Mg2Al2O5 (P1), Y on Al's site, in the growth that favours it most by ML-r2SCAN with HSE06 band edges (remark: further charges may be stable) → defect formation energy E^f for a mid-gap Fermi level 1.88 eV